Formula; Space group; Method; Result
Mn4Pd2PtCd; Imm2; ML-DFT (r2SCAN); magnetic moment 0.00 μB per atom
BaAg3Au2; C2/m; ML-DFT (r2SCAN); states at Fermi level with spin-orbit coupling 0.30 per eV per atom
Pd3MgHf4O12; Im-3; ML-r2SCAN+U shifted to the HSE06 gap; onset of direct absorption at 10 per μm 3.4 eV
Ge2VRu5B2; P4/mbm; ML-DFT (r2SCAN); volume 12 Å³ per atom